Compound	Symmetry	Method	Static dielectric constant κ
Ca2Y3Mg3InS11	P2/m	ML-r2SCAN and HSE06	16.0
Hg3W2O9	P2_1/m	ML-HSE06	8.1
Cu2HgGeSeS3	Pmn21	ML-r2SCAN and r2SCAN+rVV10	14.7
HgTiSiO5	Cc	ML-r²SCAN	31.4
Bi2GeTe4	R-3m	ML-r2SCAN and HSE06	180
SrEuSbWO8	P2221	ML-r2SCAN and HSE06	14.8
Zn5Te4S	R3m	ML-r2SCAN and r2SCAN+rVV10	10.2
GaMnF6	R-3	ML-r2SCAN+U and HSE06	6.24
Cd3ZnSi3As6Se	R3	ML-r2SCANh	12.0
MgSrSn2P4	I-4	ML-HSEsol	14.2
Li2TiSe3	P-1	ML-r²SCAN	48.9
CaNi3(CO3)4	R32	ML-r2SCAN+U and HSE06	8.5
Ca4SnO5	P2_1/m	ML-r²SCAN	18.6
Tm2GeTe4	R-3m	ML-r2SCANh	42.0
CaTaO2N	Cc	ML-r²SCAN	63.9
ScBiTe3	Pnma	ML-r2SCAN+U and HSE06	25.9
Li2SeO4	P2_1/c	ML-HSE06	5.13
CaGeS3	I4_1/a	ML-r²SCAN	12.5
K5InSe4	Cc	ML-r2SCANh	7.2
škáchaite (CaCo(CO3)2)	-	ML-r2SCAN+U and HSE06	7.8
Ba2Sr4TiSn2S10	C2	ML-r²SCAN	30.6
Zn3Fe3Sb6As2S18	P3m1	ML-r2SCAN and r2SCAN+rVV10	27.6
Mg4Se3S	Pm-3m	ML-r²SCAN	18.8
Rb3Sb	Fm-3m	ML-r2SCAN and r2SCAN+rVV10	15.9
Sr4LiGd2MoO10	P2_1	ML-r2SCAN+U and HSE06	24.3
LaGa(PO4)2	P-3	ML-r²SCAN	15.5
PrMg3TlHgTe6	P4	ML-r2SCAN and r2SCAN+rVV10	23.1
CaCuPt2O6	C2/m	ML-r2SCAN+U and HSE06	9.4
Ba4RuH10	Cmmm	ML-r²SCAN	12.8
MnS2	R3m	ML-r2SCAN and r2SCAN+rVV10	18.9
AgIn4AlSe8	P-42m	ML-r2SCAN and r2SCAN+rVV10	10.6
SrCaGaIrO6	Pm	ML-r²SCAN	25.0